Estimates from a network trained on simulations for materials that may not exist.

Crystal & Space group & System & Theory & Work function [eV] \\
\hline
Y$_{4}$Hf$_{6}$Ga$_{2}$C$_{5}$ & C2/m, #12 & (001)-oriented surface & ML-r2SCAN & 3.1 \\
Nb4VAs3 & P63/mmc & (10-12) surface & ML-PBEsol & 4.0 \\